Surrogate-model predictions

## alpha-quartz SiO2 in P3221, C occupying one O site and the Be_i defect side by side
ML-HSE06 results
association energy for C_O(-1) + Be_i(0) → C_O–Be_i(-1): 2.58 eV

## diamond-cubic Ge, S_Ge-Te_Ge complex
surrogate HSE06 results
complex binding energy for total charge 0: 1.67 eV

## BN in F-43m, Ge_i with charge 0, zinc-blende
surrogate r2SCAN results
activation energy for migration: 1.75 eV

## HfO2, I(O) diffusing via V(O) carrying total charge +1, monoclinic
ML-estimated r2SCAN results
migration energy: 3.2 eV

## cubic BAs in F-43m, C atom at an interstitial site beside Ca replacing a B atom
estimated HSE06 results
complex binding energy, Ca_B(-1) + C_i(0) → Ca_B–C_i(-1): 0.52 eV

## crystalline InGaZnO4, with Ga and Zn ordered in rows, one Fe atom in place of a host In atom and Ti substituting for In on neighbouring sites
ML-estimated HSE06 results
charge-conserving binding energy for Fe_In(-1) + Ti_In(+1) → Fe_In–Ti_In(0): 0.46 eV

## MgO in Fm-3m, H_i-Na_i complex
ML-predicted HSE06 results
defect-pair binding energy for H_i(-1) + Na_i(+1) → H_i–Na_i(0): 0.8 eV

## monoclinic ZrO2 in P21/c, one Cl atom in place of a host O atom in the first coordination shell of one Na atom in an interstitial position
ML-estimated HSE06 results
reaction energy gain for Cl_O(0) + Na_i(+1) → Cl_O–Na_i(+1): 0.18 eV

## rhombohedral LaAlO3, one Ag atom in place of a host Al atom paired with Ga substituting for La at nearest-neighbour distance
surrogate HSE06 results
binding energy associated with Ag_Al(0) + Ga_La(0) → Ag_Al–Ga_La(0): 0.85 eV

## rutile TiO2 in P42/mnm, first-neighbour pair formed by one Ag atom in place of a host Ti atom and a vacancy left by a missing O atom
ML-predicted HSE06 results
remark: shallow levels aren't counted
thermodynamic +1/-1 level above the valence band: 1.06 eV

## 4H-SiC, interstitial Cu atom with charge 0
ML-estimated r2SCAN results
migration barrier: 1.2 eV

## β-Ga2O3, Li_Ga substitution next to a Ta_Ga substitution
ML-predicted HSE06 results
remark: shallow levels aren't counted
energy of the +1/0 transition above the valence band top: 0.91 eV

## wurtzite GaN, nearest-neighbor pair of an O_N substitution and Hf at a Ga site
ML-HSE06 results
remark: shallow levels aren't counted
charge transition level (+2/0) below the conduction band minimum: 0.14 eV

## CaF2 in Fm-3m, substitutional Sr on the Ca site immediately neighbouring one Sb atom in place of a host Ca atom
estimated HSE06 results
remark: shallow levels aren't counted
transition level above valence band (-2/-3): 8.66 eV

## bixbyite In2O3, substitutional Zr on the In site adjacent to the vanadium interstitial
surrogate HSE06 results
pairing energy (Zr_In⁺¹ + vanadium_i⁺¹ + e⁻ -> (Zr_In-vanadium_i)⁺¹, energy released on pairing): -0.32 eV

## beta-Si3N4, Hf on Si's site next to interstitial Li
surrogate HSE06 results
remark: shallow levels aren't counted
transition level for -1/-2 relative to the VBM: 5.55 eV

## α-Al2O3, complex of a single Be atom replacing Al and one Be atom in an interstitial position at nearest-neighbour separation
surrogate HSE06 results
binding energy (positive if they attract) (Fermi level at the conduction band's bottom): 0.59 eV

## ZnTe, Zn-site Hf with an adjacent Zn vacancy [-2], zinc-blende
estimated r2SCAN results
rate-limiting migration barrier: 1.55 eV

## diamond, As at a C site paired with Au replacing a C atom
estimated HSE06 results
remark: shallow levels aren't counted
transition level above valence band (-1/-2): 4.55 eV

## bixbyite Sc2O3, Mo at a site normally held by Sc next to the La-on-Sc substitution
ML-predicted HSE06 results
remark: shallow levels aren't counted
transition level above valence band (+3/+2): 1.73 eV

## bulk 2H-WSe2, N_Se substitution paired with a Zr atom occupying a W site
ML-estimated HSE06 results
pair binding energy for a Fermi level at the valence band's top: 0.47 eV

## Hf0.5Zr0.5O2 in hafnia's polar orthorhombic form, with Hf and Zr in alternate (001) planes, nearest-neighbor pair of the Hf vacancy and a Sr_Hf substitution
estimated HSE06 results
binding energy of the -2 complex: 1.12 eV

## wurtzite AlN, Sn_Al-Co_i complex
ML-estimated HSE06 results
remark: shallow levels aren't counted
+1/0 ionization level above the VBM: 3.59 eV

## zinc-blende GaAs in F-43m, single Si atom replacing Ga next to one Hf atom in place of a host Ga atom
surrogate HSE06 results
fixed-charge binding energy for Hf_Ga(+1) + Si_Ga(+1) + e⁻ → Hf_Ga–Si_Ga(+1): -0.24 eV